formula; space group; theory; result
TiRh3 on ZnSe(001); -; ML-r2SCAN; energy per unit interface area 0.62 J/m2
titanium(III) nitride(0001) slab; R3m, #160; ML-r2SCAN; surface formation energy 3.14 J/m2